The (10-17) surface of AgYTe2 (R-3m) was studied in ML-r2SCAN+rVV10, where its predicted electronic band gap of the surface equals 0.97 eV.
Within ML-r2SCAN, the (1 1 0) face of In7BiIrO8 (F-43m) is found to have a predicted electronic band gap of the surface of 0.25 eV.
The (1 0 1) face of Ti2Pd2GaBi (I-42d) was studied in ML-r2SCAN, where its predicted electronic band gap of the surface equals 0.20 eV.
Within ML-r2SCAN, the (0001) face of RaTi4(PO4)6 (R-3) is found to have a predicted electronic band gap of the surface of 3.07 eV.
The (011) surface of SrAl2S4 (Cccm) was studied in ML-r2SCAN, where its predicted electronic band gap of the surface equals 3.85 eV.
The (001) surface of Tb2Ti2O5S2 (I4/mmm) was studied in ML-r2SCAN (remark: 4f levels left out), where its predicted electronic band gap of the surface equals 1.12 eV.
The (010) surface of MgZnSe2 (P21/c) was studied in ML-r2SCAN+rVV10, where its predicted electronic band gap of the surface equals 2.48 eV.
Within ML-r2SCAN, the (1 1 -1) face of BaSiN2 (P2_1/c) is found to have a predicted electronic band gap of the surface of 2.19 eV.
Within ML-r2SCAN, the (100) surface of Ca3SrTi4O12 (I4mm) is found to have a predicted electronic band gap of the surface of 2.31 eV.
Within ML-r2SCAN, the (01-12) face of AlScO3 (R-3c) is found to have a predicted electronic band gap of the surface of 4.18 eV.
The (01-12) face of SrCd2Nb2O8 (R-3) was studied in ML-r2SCAN, where its predicted electronic band gap of the surface equals 3.63 eV.
The (01-14) surface of Pb4MgSeS4 (P3m1) was studied in ML-r2SCAN+rVV10, where its predicted electronic band gap of the surface equals 1.11 eV.
Within ML-r2SCAN+rVV10, the (101) surface of Ba2SiBi2 (Cmc21) is found to have a predicted electronic band gap of the surface of 0.27 eV.
Within ML-r2SCAN, the (10-11) face of Ca(OH)Br (P6_3mc) is found to have a predicted electronic band gap of the surface of 4.63 eV.
The (0001) face of Nd4Ta3VO16 (R-3m) was studied in ML-r2SCAN (remark: 4f levels left out), where its predicted electronic band gap of the surface equals 2.54 eV.
The (10-11) face of CaPt(BO3)2 (R-3) was studied in ML-r2SCAN, where its predicted electronic band gap of the surface equals 0.86 eV.